Values estimated by a neural network for materials that may not exist (not simulated directly).

## Au2 Ca3 Sr4 in #12, neutral calcium vacancy (V$_{Ca}$), Ca-rich conditions
ML-r2SCAN results
formation enthalpy: 1.07 eV

## CaNi7O12 in Im-3, neutral O vacancy, O-rich
ML-r2SCAN results
formation enthalpy: 1.71 eV

## Ga1 K4 Se3 in #12, neutral selenium vacancy (V$_{Se}$), Se-rich conditions
ML-r2SCAN+rVV10 results
formation enthalpy: 3.35 eV

## Os3 Sn5 Y2 in #58, neutral yttrium vacancy (V$_{Y}$), Y-rich conditions
ML-r2SCAN results
formation enthalpy: 3.44 eV

## Fe14GaGe in Cmmm, neutral Fe vacancy, Fe-rich
ML-r2SCAN results
formation enthalpy: 1.34 eV

## Ir1 Rh3 Se4 Th8 in #166, neutral iridium vacancy (V$_{Ir}$), Ir-rich conditions
ML-r2SCAN+rVV10 results
formation enthalpy: 3.19 eV

## KSbF6 in Ia-3, neutral Sb vacancy, Sb-rich
ML-r2SCAN results
formation enthalpy: 14.65 eV

## Mg3 N1 Zn2 in #213, neutral zinc vacancy (V$_{Zn}$), Zn-rich conditions
ML-r2SCAN results
formation enthalpy: 0.86 eV

## Rb2 S4 Zn3 in #72, neutral zinc vacancy (V$_{Zn}$), Zn-rich conditions
ML-r2SCAN results
formation enthalpy: 3.52 eV

## SrCa7Pd2O12 in P21/c, neutral Ca vacancy, Ca-rich
ML-r2SCAN results
formation enthalpy: 7.98 eV

## Co1 Ge3 Zr1 in #107, neutral zirconium vacancy (V$_{Zr}$), Zr-rich conditions
ML-r2SCAN results
formation enthalpy: 2.64 eV

## C$_{4}$H$_{4}$O$_{2}$N$_{2}$ in #2, neutral carbon vacancy (V$_{C}$), C-rich conditions
ML-r2SCAN+rVV10 results
formation enthalpy: 0.42 eV